Within ML-r2SCAN, non-crystalline Ti₀.₆₈Al₀.₁₄Zr₀.₁₁Si₀.₀₇O₁.₉₃ (remark: a learned potential made the glass) is found to have a zero-frequency dielectric constant of 23.

Within ML-r²SCAN+rVV10 with HSE06 band edges, S-site N in monoclinic GaSiS₃ in C2/m, No. 12 (at the allowed chemical potentials that minimize its formation energy) (remark: further charges may be stable) is found to have a formation energy with the Fermi level at midgap of 1.8 eV.

Within ML-r²SCANh, orthorhombic SrSc₂Se₄ in Fddd, No. 70 is found to have a total (electronic + ionic) dielectric constant of 15.

Within ML-r2SCAN, cubic Ba₆Au₇Mg₁₆ in Fm-3m, No. 225 is found to have an E_form of -0.4 eV/atom.

Within ML-r2SCAN, orthorhombic Tm₄Al₅Ge₆ in Cmc2₁, No. 36 is found to have a Drude plasma energy ħΩ_p of 2.9 eV.

non-crystalline Al₀.₄Si₀.₃₉Mg₀.₂₁O₁.₅₉ was studied in ML-r2SCAN (remark: a learned potential made the glass), where its zero-frequency dielectric constant equals 6.7.

Within an ML model of a learned potential, non-crystalline Ga₅₃Ge₂₉Te₁₈ is found to have a volumetric mass density of 5.0 g/cm^3.

bilayer CaBr2O4 was studied in ML-r²SCAN+rVV10 (remark: this method failed a lab check), where its work of adhesion (Wad) equals 0.36 J/m^2.

Within ML-r2SCAN, cubic Cs₆Li₃Tl₆Ga₇F₃₆ in Fm-3m, No. 225 (remark: without LO-TO splitting) is found to have a highest Γ-point phonon frequency of 584 cm⁻¹.

Within ML-r²SCAN+U, a neutral O vacancy in tetragonal Ca₂ZnMn₃Sn₂O₁₂ in P4₂/n, No. 86 (under oxygen-rich conditions) is found to have an E_form of 3.1 eV.

A (001) slab of tephroite (Mn₂SiO₄) (from the bulk band edges) was studied in ML-r²SCAN+U, where its E_vac − E_VBM equals 5.5 eV.

a Bi₀.₅Y₀.₅ScO₃/BiScO₃ heterostructure, pseudomorphic on KTa₀.₇₅Nb₀.₂₅O₃(001) was studied in an ML model of a dielectric-dependent hybrid with spin–orbit coupling (remark: this method failed a lab check), where its VBM of Y₀.₅Bi₀.₅ScO₃ relative to BiScO₃ equals 0.0 eV.

Within ML-HSE06 with spin–orbit coupling, an AlSb₀.₉₃₇₅P₀.₀₆₂₅/In₀.₈₇₅Al₀.₁₂₅As₀.₇₅P₀.₂₅ heterostructure, pseudomorphic on GaAs₀.₇₅P₀.₂₅(001) (remark: this method failed a lab check) is found to have a VBM of AlP₀.₀₆₂₅Sb₀.₉₃₇₅ relative to In₀.₈₇₅Al₀.₁₂₅As₀.₇₅P₀.₂₅ of 0.6 eV.

Within ML-r2SCAN, the (10-11) trigonal CaMg₂N₂ surface in P-3m1, No. 164 is found to have an E_vac − E_VBM of 3.2 eV.

Within ML-r²SCAN+rVV10 with HSE06 band edges, the Mo(111)/1L-WS₂ junction (remark: this method failed a lab check) is found to have an n-type Schottky barrier height of 0.7 eV.

Within ML-r2SCAN, an amorphous SiO₂/HfO₂ gate stack with 75% Ag–25% Zr oxide dipole layer (remark: a learned potential made the glass; this method failed a lab check; the HfO2 is largely crystalline) is found to have a threshold voltage shift of -0.84 V.